Estimated by a model fitted to DFT

Crystal; System; Functional; Binding energy (positive if they attract) (C_Ge(0) + Te_Ge(+2) + 2 e⁻ → C_Ge–Te_Ge(0)) [eV]
diamond-cubic germanium; complex formed by substitutional carbon and substitutional tellurium; surrogate HSE; 0.42